Rough figures, taken from calculations and perturbed at random

At the approximate r²SCAN level, migration of the Ag interstitial in SZn (F-43m) (zinc-blende, 1+ charge state) shows a migration barrier (in all three dimensions) of 0.45 eV.